# Approximate values from a learned model for materials that may not exist

Cs3MnO4(110) surface (Pmn2_1) was studied in ML-r2SCAN, where its valence band maximum below the vacuum level equals 2.41 eV.
The (001) facet of Rb2OsO3(SeO3) (Pnma) was studied in ML-r2SCAN, where its valence band maximum below the vacuum level equals 5.06 eV.
Within ML-r2SCAN, the (201) surface of Sn2SN2 (C2/m) is found to have a valence band maximum below the vacuum level of 5.94 eV.
Within ML-r²SCAN+U+rVV10, CuMgO2(201) surface (Cmme) is found to have a valence band maximum below the vacuum level of 4.94 eV.
Pb4LaSb3O13(11-26) surface (R3m) was studied in ML-r2SCAN, where its valence band maximum below the vacuum level equals 5.38 eV.
Within ML-r²SCAN+rVV10, ZnScSbTe(010) surface (Cc) is found to have a valence band maximum below the vacuum level of 4.95 eV.
Within ML-r2SCAN, AsHS2(100) surface (Pna2_1) is found to have a valence band maximum below the vacuum level of 6.04 eV.
BaFe(100) surface (Fm-3m) was studied in ML-r2SCAN, where its valence band maximum below the vacuum level equals 2.33 eV.
The (10-14) surface of NiMn(BO3)2 (R-3) was studied in ML-r2SCAN, where its valence band maximum below the vacuum level equals 7.14 eV.
Within ML-r2SCAN, Cs2HfO3(001) surface (Cmcm) is found to have a valence band maximum below the vacuum level of 4.05 eV.
fergusonite GdNbO4(010) surface was studied in ML-r2SCAN, where its valence band maximum below the vacuum level equals 7.62 eV.
La7AlO12(01-18) surface (R-3) was studied in ML-r2SCAN, where its valence band maximum below the vacuum level equals 4.10 eV.
Within ML-r2SCAN, the (010) surface of LiInSiSe4 (Pc) is found to have a valence band maximum below the vacuum level of 6.17 eV.
SrLi2S2(100) surface (I4_1/amd) was studied in ML-r2SCAN, where its valence band maximum below the vacuum level equals 5.07 eV.
CdGe2TeAs4(001) surface (P2_1/c) was studied in ML-r2SCAN, where its valence band maximum below the vacuum level equals 5.05 eV.
The (10-14) surface of MgVS3 (R-3) was studied in ML-r2SCAN, where its valence band maximum below the vacuum level equals 5.79 eV.
Within ML-r2SCAN, Ca2Hf3O8(100) surface (C2/m) is found to have a valence band maximum below the vacuum level of 4.46 eV.
Within ML-r2SCAN, Li3PO4(100) surface (P-43n) is found to have a valence band maximum below the vacuum level of 6.09 eV.
Within ML-r²SCAN+rVV10, ErP4HSeS10(011) surface (Pnma) (remark: 4f levels left out) is found to have a valence band maximum below the vacuum level of 6.30 eV.
BeScAl2SiN5(10-1) surface (P2_1) was studied in ML-r2SCAN, where its valence band maximum below the vacuum level equals 5.01 eV.
MgAl6SnAs8(001) surface (P-42_1m) was studied in ML-r2SCAN, where its valence band maximum below the vacuum level equals 4.96 eV.
Within ML-r2SCAN, Zn2BPN4(110) surface (I-4) is found to have a valence band maximum below the vacuum level of 5.70 eV.
CeTeI(012) surface (Pca2_1) was studied in ML-r²SCAN+rVV10, where its valence band maximum below the vacuum level equals 5.02 eV.
Within ML-r2SCAN, KLa(CO3)2(0001) surface (R-3c) is found to have a valence band maximum below the vacuum level of 4.87 eV.
Within ML-r2SCAN, Dy3Ga5S12(110) surface (Ia-3d) (remark: 4f levels left out) is found to have a valence band maximum below the vacuum level of 5.98 eV.
Within ML-r²SCAN+U, SrFe2(SO3)4(010) surface (Pnnm) is found to have a valence band maximum below the vacuum level of 6.40 eV.
Nb2WO6(110) surface (P-42_1m) was studied in ML-r²SCAN+U, where its valence band maximum below the vacuum level equals 4.76 eV.
NaSrNd3GeS4(510) surface (Cm) was studied in ML-r2SCAN (remark: 4f levels left out), where its valence band maximum below the vacuum level equals 3.55 eV.
NaPuUBiO7(100) surface (Fd-3m) was studied in ML-r2SCAN, where its valence band maximum below the vacuum level equals 5.02 eV.
Within ML-r2SCAN, Al9Si2GeC3N9(0001) surface (P-3m1) is found to have a valence band maximum below the vacuum level of 5.07 eV.
The (101) surface of SrH(OH) (P4/nmm) was studied in ML-r2SCAN, where its valence band maximum below the vacuum level equals 4.86 eV.
Within ML-r²SCAN+rVV10, RbKSiTe3(101) surface (P-1) is found to have a valence band maximum below the vacuum level of 4.42 eV.